Neural-network predictions for materials that may not exist (not simulated directly)

[ML-r²SCAN+U] Er2O4SeSi (No. 57): modulus of rigidity (G) = 71 GPa
[ML-DFT-r2SCAN] RbCrUO6(BrO3) (P21/c): modulus of rigidity (G) = 9.6 GPa
[ML-r²SCAN+rVV10] C26H36N2O10Zn (No. 5): modulus of rigidity (G) = 6.7 GPa
[ML-r²SCAN+rVV10] Ni8Pt2Si (No. 10): modulus of rigidity (G) = 91 GPa
[ML-DFT-r2SCAN] FrLiS2Zn (No. 119): modulus of rigidity (G) = 20.0 GPa
[ML-DFT-PBEsol] C3CuMo4 (No. 187): modulus of rigidity (G) = 156 GPa
[ML-DFT-r2SCAN] AgAuIn6Ti10 (No. 128): modulus of rigidity (G) = 60 GPa
[ML-DFT-r2SCAN] Ni3Zn22 (No. 12): modulus of rigidity (G) = 51 GPa